Estimated by a model fitted to DFT

* Ag2SO4 (011) [Fddd]/MgO2H2 (0001) [P-3m1] interface: estimated r2SCAN+rVV10 work of separation W_sep 0.57 J/m^2
* Fd-3m LaRu2(111) on P-6m2 WC(10-10): estimated r2SCAN+rVV10 work of separation W_sep 3.34 J/m^2
* Cu3Ge (100) [Pmmn]/CaMg2N2 (10-11) [P-3m1] interface: estimated r2SCAN+rVV10 (remark: this method failed a lab check: work of separation) work of separation W_sep 1.14 J/m^2
* Fm-3m RbI(110) on Pca21 HfO2(110): estimated r2SCAN+rVV10 work of separation W_sep 0.74 J/m^2
* PtGe2 (101) [Pnnm]/BaF2 (110) [Fm-3m] interface: estimated r2SCAN+rVV10 (remark: this method failed a lab check: work of separation) work of separation W_sep 0.58 J/m^2
* P63mc InN(10-10) on Fm-3m BaTe(100): estimated r2SCAN+rVV10 work of separation W_sep 0.79 J/m^2
* Pm-3m Ti3AlC(100) on P4/nmm AgLaOS(001): estimated r2SCAN+rVV10 (remark: this method failed a lab check: work of separation) work of separation W_sep 2.58 J/m^2
* WN (10-10) [P-6m2]/ScTe (10-10) [P63/mmc] interface: estimated r2SCAN+rVV10 work of separation W_sep 0.46 J/m^2
* P4/mmm SrNb4O6(001) on R-3m Ba3V2O8(0001): estimated r2SCAN+rVV10 (remark: this method failed a lab check: work of separation) work of separation W_sep 0.82 J/m^2
* BaZrO3 (100) [Pm-3m]/PbS (100) [Fm-3m] interface: estimated r2SCAN+rVV10 work of separation W_sep 1.28 J/m^2
* I4/mmm Ba3In2O6(001) on F-43m TaRuSb(100): estimated r2SCAN+rVV10 work of separation W_sep 1.39 J/m^2
* Pm-3m Ni3Ge(110) on I41/amd TbPO4(110): estimated r2SCAN+rVV10 (remark: this method failed a lab check: work of separation) work of separation W_sep 1.35 J/m^2
* Ta2C (10-10) [P-3m1]/LiPd (10-10) [P-6m2] interface: estimated r2SCAN+rVV10 work of separation W_sep 4.24 J/m^2
* Co2FeAl (100) [Fm-3m]/ZrO2 (001) [P42/nmc] interface: estimated r2SCAN+rVV10 (remark: this method failed a lab check: work of separation) work of separation W_sep 1.8 J/m^2
* NbPd3 (001) [I4/mmm]/NaNO3 (11-20) [R-3c] interface: estimated r2SCAN+rVV10 (remark: this method failed a lab check: work of separation) work of separation W_sep 1.2 J/m^2
* Au(001) on LaScO3(010) (orthorhombic perovskite structure): estimated r2SCAN+rVV10 (remark: this method failed a lab check: a work of adhesion's change between two substrates) work of separation W_sep 1.23 J/m^2